Estimates, from a fitted model

Columns: ML-estimated enthalpy of formation [eV per atom]; ML-estimated coefficient of thermal conductivity [W/(m K)]
RbHfO$_{3}$ is -3.01 8.6
Rb$_{2}$NaAlBr$_{6}$ is -1.84 0.485
VRh$_{2}$Zn is -0.43 21.4
YbMn2 is -0.10 4.28
Cu3Bi6PtO10 (Pnma) is -1.09 0.94
TbIr2B2 is -0.71 21.6
Cs$_{2}$KLaCl$_{6}$ is -2.47 0.72
Co0.536Ni0.134Se2 is -0.31 2.35